Estimates from a network trained on simulations for materials that may not exist

[ML-r2SCAN with HSE06 band edges] interface between Hf2Si and O-terminated diamond(111) (remark: this method failed a lab check): Schottky barrier height for electrons = 3.10 eV
[ML-r2SCAN with HSE06 band edges] TiCu on Si(111) (remark: this method failed a lab check): Schottky barrier height for electrons = 0.30 eV
[ML-r2SCAN with HSE06 band edges] interface between TiIr3 and β-Ga2O3(010) (remark: this method failed a lab check): Schottky barrier height for electrons = 0.46 eV
[ML-r2SCAN with HSE06 band edges] interface between PdPb2 and diamond(001) (remark: this method failed a lab check): Schottky barrier height for electrons = 4.39 eV